Within ML-r²SCAN+U, B7 Ga14 I3 O39 Zn9 (P2_1) is found to have a hole effective mass of 9.0 mₑ. Within ML-RPBE, the (10-10) surface of Nb3GaCo2 (P63/mmc) is found to have a RPBE adsorption energy of H of -0.75 eV. Within ML-r2SCAN meta-GGA, a (110)-oriented F6 K2 Si1 surface (Fm-3m) (from the bulk band edges) is found to have an ionization energy of 9.30 eV. Within ML-r2SCAN meta-GGA, a (321)-oriented Cd1 Zr3 surface (Pm-3n) is found to have a vacuum work function of 3.57 eV. a (01-12)-oriented Cd3 S2 Se1 surface (P-3m1) was studied in ML-r²SCAN+rVV10, where its ionization energy equals 5.43 eV. Within an ML model of the study of adsorption in HSE06 (starting from r²SCAN+rVV10's structures), a (001)-oriented Nb6 S4 Te16 Zr9 surface (Cm) is found to have an E_ad of S using HSE06 of -0.80 eV. Au4 Sn2 Zr3 (C2/m) was studied in ML-r2SCAN meta-GGA, where its intraband plasma frequency equals 2.95 eV. Within ML-HSE06 + spin-orbit coupling, Al0.125Ga0.875As0.375Sb0.625/AlAs on GaAs(001) (remark: this method failed a lab check) is found to have a ΔE_v (Al0.125Ga0.875As0.375Sb0.625 relative to AlAs) of 1.36 eV. Within ML-r2SCAN meta-GGA, Ca4 Ni5 P5 (Cmcm) is found to have a ΔE_f of -0.98 eV/atom. Within ML-r2SCAN meta-GGA, the (01-11) surface of BaScHO2 (P3221) is found to have a surface energy γ of 0.85 J/m2. Cs1 O4 P1 Sr1 (P2_1/m) was studied in ML-r2SCAN meta-GGA, where its bulk modulus K equals 36.6 GPa. C4H13Cl2N5O2 (C2/c) was studied in ML-r²SCAN+rVV10, where its ΔE_f equals -0.48 eV/atom.